Machine-learning estimates, not calculations

crystal, space group, case, method, result
monoclinic HfO2, -, Ni at an interstitial site in the first coordination shell of the Ba_Hf substitutional defect, ML-HSE06, binding energy of the pair in charge state -2 0.53 eV
quartz (SiO2), P3221, one N atom in place of a host O atom and Cu at an interstitial site side by side, estimated HSE06, association energy for N_O(0) + Cu_i(+1) → N_O–Cu_i(+1) 1.33 eV